Estimates from a network trained on simulations for known or invented materials:

Compound & Space group & Theory & K$_0$ [GPa] \\
\hline
La6MgSn2 & I4/mmm & ML-r2SCAN & 39.5 \\